According to ML-r2SCAN with HSE06's shift, amorphous Ge42Co25Te17Se16 (remark: a learned potential made the glass; this method failed a lab check) has a predicted optical band gap (Tauc) of 1.2 eV.
According to ML-r²SCAN, the Ta(H) alloy at 850 K has a free energy change per solute atom on segregation from the bulk to grain boundaries of -0.6 eV.